Output of a DFT surrogate for known or invented materials (not simulated directly):

amorphous Si$_{0.64}$Mg$_{0.36}$O$_{1.64}$ | an ML model of a learned potential | density 2.45 g/cm³
amorphous As91Al9 oxide | an ML model of a learned potential | density 3.44 g/cm³
amorphous As$_{39}$S$_3$Sb$_{16}$Te$_{42}$ | an ML model of a learned potential | density 5.47 g/cm³
amorphous Al$_{0.56}$Si$_{0.33}$Y$_{0.11}$O$_{1.665}$ | an ML model of a learned potential | density 2.93 g/cm³